R$\bar{3}$m CdCN$_2$(11$\bar{2}$0) deposited on Pmn2$_1$ Cu$_2$ZnSiS$_4$(010) by ML-r²SCAN+rVV10 (remark: this method failed a lab check) -> work of separation 0.59 J/m²
amorphous Si63Zr23La14 oxynitride with 48% N by ML-r²SCAN+rVV10 (remark: a learned potential made the glass) -> formation energy -2.28 eV/atom
Al$_2$Zr$_3$O (No. 213) by ML-DFT (r2SCAN) -> estimated band gap 0.00 eV
C$_7$H$_3$BrFNO$_3$ (No. 4) by ML-r²SCAN+rVV10 -> estimated band gap 2.57 eV
Ga$_3$PdBa (No. 63), neutral Ba-site vacancy ($\mathrm{V_{Ba}}$), Ba-rich chemical potentials by ML-DFT (PBEsol) -> formation energy 3.55 eV
PbTiO$_3$/NaNbO$_3$ heterojunction on KTaO$_3$(001) by an ML model of a dielectric-dependent hybrid + spin-orbit coupling (remark: this method failed a lab check) -> hole barrier from the first layer into the second 1.01 eV
AlNaSeS (No. 24) by ML-hybrid DFT (HSE06) -> formation energy -1.26 eV per atom
PbInS2Br (P21/m) by ML-r²SCAN+rVV10 -> formation energy -0.80 eV per atom
amorphous Al51Ba25In17Cu7 oxide by ML-DFT (r2SCAN) (remark: a learned potential made the glass) -> static dielectric constant 11.2
CuSb$_2$Xe$_2$F$_{16}$ (No. 14) by ML-r²SCAN+U (remark: without LO-TO splitting) -> highest zone-center phonon frequency 700 cm⁻¹
MgFr$_2$Br$_4$ (No. 62) by ML-DD-r²SCANH with spin-orbit coupling -> estimated band gap 7.02 eV
VTe$_2$/monolayer TiS$_3$ junction by ML-r²SCAN+rVV10 -> unrelaxed work of separation 0.31 J/m²